Calculated results with some random noise added

* HfO2 (Pca21), vacant O site in the first coordination shell of one C atom in place of a host O atom: approximate HSE06 +2/0 thermodynamic level (from VBM) 2.75 eV
* alpha-GaN, P_N-F_i complex: approximate HSE06 (remark: F_i can rearrange into a lower defect) neutral-state association energy 0.99 eV
* α-Al2O3, first-neighbour pair formed by the H interstitial and a vacant O site: approximate HSE06 (remark: the atom fills the vacancy) energy of the +1/-1 transition above the valence band top 7.31 eV
* 4H-SiC (No. 186), pair made of vanadium on the Si site and F on the C site: approximate HSE triple donor level (+3/+2) above Ev 0.13 eV
* beta-Ga2O3, single Zn atom replacing Ga and one N atom in place of a host O atom on neighbouring sites: approximate HSE06 binding energy of the complex formed via N_O(0) + Zn_Ga(-1) → N_O–Zn_Ga(-1) 0.03 eV
* β-Si3N4, P_Si substitutional defect directly beside a single Mg atom replacing Si: approximate HSE06 -1/-3 level, VBM-referenced 4.78 eV
* Si, vacancy-mediated Sn_Si (V_Si partner) [0], diamond-cubic: approximate r2SCAN (remark: In r2SCAN, at the lowest form, the triplet lies only +0.04 eV from the closed shell before it relaxes, and it has a path only in the smaller cell) kinetic barrier to long-range diffusion (in all three dimensions) 1.3 eV
* Hf0.5Zr0.5O2 in hafnia's polar orthorhombic form, with Hf and Zr in alternate (001) planes, Cr_int in charge state +3, unpaired electrons: 3: approximate HSE06 long-range migration barrier (along [1 0 0]) 3.43 eV